Machine-learning estimates, not calculations

* orthorhombic Cu3Ge (001)/cubic C (111): ML-estimated r2SCAN+rVV10 (remark: this method failed a lab check: work of separation) interfacial work of separation 4.13 J/m2
* In(101) on MoB2(01−12) (rhombohedral MoB2 structure): ML-estimated r2SCAN+rVV10 (remark: this method has passed no lab check, and failed one on pairs that react) interfacial work of separation 2.3 J/m2
* monoclinic ZnWO4 (110)/rhombohedral YOF (0001): ML-estimated r2SCAN+rVV10 interfacial work of separation 0.63 J/m2
* hexagonal NbAu2 (11-20)/hexagonal Sc5Ge3 (0001): ML-estimated r2SCAN+rVV10 interfacial work of separation 3.03 J/m2
* orthorhombic Cu2SnTe3 (010)/orthorhombic Cr3C2 (101): ML-estimated r2SCAN+rVV10 interfacial work of separation 1.94 J/m2
* monoclinic Sr2Ru3O10 (100)/hexagonal InGaO3 (0001): ML-estimated r2SCAN+rVV10 (remark: this method failed a lab check: work of separation) interfacial work of separation 1.05 J/m2
* Pnma Sr2Si(100) on P63/mmc GaS(0001): ML-estimated r2SCAN+rVV10 interfacial work of separation 0.7 J/m2
* rhombohedral NiCl2 (0001)/rhombohedral CrI3 (0001): ML-estimated r2SCAN+rVV10 interfacial work of separation 0.3 J/m2
* W (100) (Im-3m)/tetragonal HfSiS (001): ML-estimated r2SCAN+rVV10 interfacial work of separation 2.46 J/m2
* hexagonal Ti3Se4 (10-10)/cubic BN (110): ML-estimated r2SCAN+rVV10 (remark: this method failed a lab check: work of separation) interfacial work of separation 1.25 J/m2
* I4/mcm Hf2Ge(101) on C2/m Nb2Se(001): ML-estimated r2SCAN+rVV10 interfacial work of separation 1.77 J/m2
* hexagonal ZrNi3 (10-10)/rhombohedral Sb2Te2Se (0001): ML-estimated r2SCAN+rVV10 (remark: this method failed a lab check: work of separation) interfacial work of separation 1.88 J/m2
* Re(0001) on VSi-ended V3Si(001) (A15 structure): ML-estimated r2SCAN+rVV10 (remark: this method has passed no lab check, and failed one on pairs that react) interfacial work of separation 5.53 J/m2
* hexagonal NbSi2 (0001)/cubic NbRuSb (110): ML-estimated r2SCAN+rVV10 (remark: this method failed a lab check: work of separation) interfacial work of separation 3.33 J/m2
* tetragonal Co2B (101)/orthorhombic BaH2 (001): ML-estimated r2SCAN+rVV10 (remark: this method failed a lab check: work of separation) interfacial work of separation 1.51 J/m2
* cubic FeCo (110)/cubic SrS (100): ML-estimated r2SCAN+rVV10 (remark: this method failed a lab check: work of separation) interfacial work of separation 1.01 J/m2